Task: estimate the ML-r2SCAN with HSE06 band edges result for an YGa$_{2}$ contact on CdS(000-1) (remark: this method failed a lab check).
Answer: Schottky barrier to the conduction band 0.13 eV

Task: estimate the ML-r2SCAN with HSE06 band edges result for a PdAs$_{2}$ contact on α-Ga$_{2}$O$_{3}$(0001) (remark: this method failed a lab check).
Answer: Schottky barrier to the conduction band 2.04 eV

Task: estimate the ML-r2SCAN with HSE06 band edges result for La4Rh3 on Ge(111) (remark: this method failed a lab check).
Answer: Schottky barrier to the conduction band 0.42 eV

Task: estimate the ML-r2SCAN with HSE06 band edges result for a TiAl contact on Si(111) (remark: this method failed a lab check).
Answer: Schottky barrier to the conduction band 0.33 eV

Task: estimate the ML-r2SCAN with HSE06 band edges result for Eu on AlGaN2(000-1) (remark: this method failed a lab check).
Answer: Schottky barrier to the conduction band 2.15 eV

Q: What does ML-r2SCAN with HSE06 band edges give for a WRh$_{3}$ contact on InAlAs$_{2}$(110) (remark: this method failed a lab check)?
A: The Schottky barrier to the conduction band is 0.55 eV.

Task: estimate the ML-r2SCAN with HSE06 band edges result for a NbGa$_{3}$ contact on InAlAs$_{2}$(110) (remark: this method failed a lab check).
Answer: Schottky barrier to the conduction band 0.52 eV

Q: What does ML-r2SCAN with HSE06 band edges give for a C$_{49}$-TiSi$_{2}$ contact on AlN(000-1) (remark: this method failed a lab check)?
A: The Schottky barrier to the conduction band is 2.27 eV.

Task: estimate the ML-r2SCAN with HSE06 band edges result for a HfPd$_{3}$ contact on GaP(001) (remark: this method failed a lab check).
Answer: Schottky barrier to the conduction band 1.17 eV

Q: What does ML-r2SCAN with HSE06 band edges give for a RhIn contact on Si(110) (remark: this method failed a lab check)?
A: The Schottky barrier to the conduction band is 0.64 eV.

Task: estimate the ML-r2SCAN with HSE06 band edges result for a Sc contact on GaN(000-1) (remark: this method failed a lab check).
Answer: Schottky barrier to the conduction band 0.28 eV

Task: estimate the ML-r2SCAN with HSE06 band edges result for a LaOs$_{2}$ contact on GaN(000-1) (remark: this method failed a lab check).
Answer: Schottky barrier to the conduction band 1.44 eV

Task: estimate the ML-r2SCAN with HSE06 band edges result for a Ti$_{3}$Ir contact on GaN(10-10) (remark: this method failed a lab check).
Answer: Schottky barrier to the conduction band 0.69 eV

Task: estimate the ML-r2SCAN with HSE06 band edges result for a Cr contact on AlGaN$_{2}$(000-1) (remark: this method failed a lab check).
Answer: Schottky barrier to the conduction band 1.51 eV

Task: estimate the ML-r2SCAN with HSE06 band edges result for a La$_{2}$Sb contact on AlGaN$_{2}$(10-10) (remark: this method failed a lab check).
Answer: Schottky barrier to the conduction band 1.61 eV

Q: What does ML-r2SCAN with HSE06 band edges give for W2B on SiGe(110) (remark: this method failed a lab check)?
A: The Schottky barrier to the conduction band is 0.60 eV.